Q: What does ML-r2SCAN+rVV10 give for In2Se4Te (#7)?
A: The isotopically pure average lattice thermal conductivity at 300 K (r2SCAN, BTE) is 1.6 W/(m K).